Estimates from a network trained on simulations for materials that may not exist (not simulated directly).

Task: estimate the ML-DD-RSH-CAM result for Ag-site Sr (SrAg) in silver sulfite (space group P21/c) (remark: further charges may be stable).
Answer: transition level above valence band (+1/0) 3.42 eV

Q: What does ML-r2SCAN give for a (133)-oriented surface of barium bromate (space group Fdd2)?
A: The ionization energy is 7.07 eV.

Task: estimate the ML-r2SCAN+rVV10 with HSE06 band edges result for the bcc Nb(110)/orthorhombic AlInN2(010) [wurtzite (10-10)] interface (remark: this method failed a lab check).
Answer: electron barrier 0.37 eV

Task: estimate the ML-r2SCAN result for Fr2Be3S4 (space group Ibam) (evaluated at temperature T = 300 K).
Answer: isotopically pure lattice thermal conductivity 2.65 W/(m K)

Q: What does ML-r2SCAN give for the Ga_W–W_Ga double antisite in CrGa4WO12 (space group C2/c) (charge: 0)?
A: The energy to exchange two nearby atoms is 1.16 eV.

Task: estimate the ML-r2SCAN+rVV10 result for orthorhombic Ti9Se2(010) on tetragonal ZnF2(100) (remark: this method failed a lab check).
Answer: work of separation 2.23 J/m²

Task: estimate the ML-r2SCAN+rVV10 result for KZr2SbSe6 (space group P-31m).
Answer: mean lattice thermal conductivity with one isotope of each element at 300 K by the Boltzmann equation in r2SCAN 1.43 W/(m K)

Q: What does ML-r2SCAN give for crystalline WZrN2 deposited on a-SiO2 (remark: a learned potential made the glass)?
A: The unrelaxed work of separation is 0.83 J/m².

Task: estimate the ML-r2SCAN result for MgSi on amorphous Al2O3 (remark: a learned potential made the glass; this method failed a lab check).
Answer: effective work function 3.40 eV

Q: What does ML-LDA give for a (11-26)-oriented surface of NbBe3 (space group R-3m)?
A: The work function is 4.54 eV.

Task: estimate the ML-r2SCAN+rVV10 result for a neutral O vacancy in Be2V2O7 (space group P-1) (O-rich).
Answer: formation energy 3.25 eV

Task: estimate the ML-r2SCAN result for a film of Ni2B on AlP(001).
Answer: interface energy 1.24 J/m²